Machine-learning estimates, not calculations

surrogate HSE06 gives the As_S-Na_Zn complex in zinc-blende ZnS (F-43m) a binding energy with pair and constituents neutral of 1.28 eV.
ML-estimated HSE06 predicts that a nearest-neighbor pair of Ge replacing a Zr atom and Al on the Zr site in Hf0.5Zr0.5O2 in hafnia's polar orthorhombic form, with Hf and Zr in alternate (001) planes has a Fermi-level-dependent binding energy at the conduction band's bottom of 0.14 eV.
ML-estimated HSE06 gives the 1NN complex of Cl substituting for C with an extra K atom between lattice sites in diamond an energy lowering upon pairing, Cl_C(-1) + K_i(+1) → Cl_C–K_i(0) of 2.94 eV.
estimated HSE06 predicts that Sr substituting for Ga in the first coordination shell of a vacancy left by a missing Ga atom in β-Ga2O3 has a pair binding energy (Sr_Ga(-1) + v_Ga(-1) → Sr_Ga–v_Ga(-2)) of 0.59 eV.